Predictions of a model fitted to DFT for materials that may not exist.

[ML-r²SCAN+rVV10 with HSE06 band edges] monoclinic CaGa4O7(20-1)/monoclinic HfZrO4(001) [ferroelectric hafnia (100)]: valence offset (film less substrate) = 0.45 eV
[ML-r2SCAN meta-GGA] Sr2BeO3 (space group C2/c, no. 15): bulk modulus = 94 GPa
[ML-r2SCAN meta-GGA] AgPN2 (space group I-42d, no. 122): hole mass = 1.48 m_e
[ML-r2SCAN meta-GGA] Pd in the Ru matrix (T = 650 K): free energy of segregation to grain boundaries = -0.38 eV
[ML-r²SCAN+rVV10 with HSE06 band edges] cubic AuZn(110)/rhombohedral AlF3(01-12) contact (remark: this method failed a lab check): electron barrier = 2.29 eV
[ML-HSE06 hybrid DFT] Ti2TcO6 (space group P-31m, no. 162): estimated band gap = 2.38 eV
[ML-HSE06 hybrid DFT] Mo3Te2O15 (space group Cc): estimated band gap = 3.27 eV
[ML-r2SCAN meta-GGA] V3Fe2O12 (space group Pbcn, no. 60): formation energy = -1.97 eV/atom